O-terminated diamond(100) covered by Sc5Si3 / ML-r²SCAN with HSE06 band edges (remark: this method failed a lab check) / Schottky barrier Φn 3.2 eV
Ag2CdSiSe3S [Cm, monoclinic], gadolinium incorporated on the cadmium sublattice (GdCd), growth conditions most conducive to defect formation / ML-r²SCAN+rVV10 with HSE06 band edges (remark: further charges may be stable) / formation energy with the Fermi level at midgap 1.2 eV
hexagonal Sc2O2S(0001) with a cubic TaN(100) overlayer / ML-r²SCAN+rVV10 with HSE06 band edges (remark: this method failed a lab check) / Schottky barrier Φn 0.6 eV
CaLaCrWO6 [Pc] / ML-r²SCAN+U / shear modulus μ 77 GPa
Ga0.65Y0.35O0.766N0.49 glass / ML-DFT-r2SCAN (remark: a learned potential made the glass) / energy of formation (E_form) -2.0 eV atom⁻¹
Si(100) covered by NbCr2, with Ca segregated at the interface / ML-DFT-r2SCAN / areal energy density of the interface 0.4 J m⁻²
potassium magnesium phosphate (KMgPO4) [P21/c, monoclinic], 300 K / ML-DFT-r2SCAN / lattice thermal conductivity without isotope scattering 0.9 W m⁻¹ K⁻¹
LiTlIn2Se4 [R-3m] / ML-DFT-HSE06 / predicted band-gap energy 0.8 eV
Ir(100) contact to 1L PdSe2 / ML-r²SCAN+rVV10 / unrelaxed work of separation W_sep 3.4 J m⁻²
C26H36Br2N4O6 [P-1, triclinic] / ML-DFT-HSE06 / predicted band-gap energy 3.7 eV
Ba6RuTe2 [Fm-3m] / ML-r²SCAN+rVV10 / shear modulus μ 8 GPa
YHf3MgZrC6 [P-4m2], (001) surface / an ML model of the study of adsorption in HSE06+D4 (starting from r²SCAN's structures) / sulfur adsorption energy E_ads at the HSE06-D4 level -2.4 eV
Ga0.67P0.33O0.563N0.845 glass / ML-r²SCAN+rVV10 (remark: a learned potential made the glass) / density (d) 4.4 g/cm3
CoPt2Sn3Te3 [Pca21, orthorhombic] / ML-DFT-r2SCAN / bare plasma frequency ωpl 2.4 eV
RbNa2SbO4 [I-42m, tetragonal] / ML-DFT-r2SCAN / ε∞ 2.7
NaCrF6 [R-3, rhombohedral] / ML-r²SCAN+U / shear modulus μ 10 GPa
interface of In0.3125Al0.6875P with Al0.375Ga0.625As, (110) orientation, at the in-plane lattice constant of In0.25Al0.75P / ML-HSE06 + SOC (remark: this method failed a lab check) / valence-band offset (In0.3125Al0.6875P minus Al0.375Ga0.625As) -0.7 eV
(Ga2O3)0.8(Al2O3)0.2 glass / ML-DFT-r2SCAN (remark: a learned potential made the glass) / energy of formation (E_form) -2.4 eV atom⁻¹
(101) BaPtSe3 surface [Pnma, orthorhombic] / ML-r²SCAN+D4 / VBM depth below vacuum 4.6 eV
LaY2Ag3F12 [P3] / ML-DFT-HSE06 / predicted band-gap energy 4.7 eV
(Al2O3)0.757(SiO2)0.131(B2O3)0.056(Li2O)0.056 glass / ML-r²SCAN with HSE06's shift (remark: a learned potential made the glass; this method failed a lab check) / predicted optical band gap (Tauc) 5.8 eV
Ba8Bi6O21 [P-1, triclinic] / ML-DFT-r2SCAN / predicted band-gap energy 0.2 eV
ThScGa8Co5 [I4/mmm] / ML-DFT-r2SCAN / shear modulus μ 74 GPa
film of Au(111) on YSi(010) / ML-r²SCAN+rVV10 (remark: this method failed a lab check) / interfacial work of separation 2.5 J m⁻²